Rough figures, taken from calculations and perturbed at random

When a silicon-on-hafnium substitution neighboring the oxygen vacancy in HfO2 (Pca2_1, #29) is calculated with approximate HSE06, the E(2+/+) - E_VBM is 3.77 eV.